Neural-network predictions for materials that may not exist

At the ML-r2SCAN meta-GGA level, Rb2NaRhF6 (Fm-3m) shows a lattice vibrational free energy at 100 K of 39.5 meV per atom.

According to ML-r2SCAN meta-GGA, SrCaAl (C2/m, monoclinic) has an elastic constant C12 of 14 GPa.

At the ML-r2SCAN meta-GGA level, Ni2RhTe4 (Imma, orthorhombic) shows a reflectance at 650 nm of 53.4 %.

At the ML-r2SCAN+rVV10 level, CsSrCuGeSe4 (R3, rhombohedral) shows a Debye temperature θD of 187 K.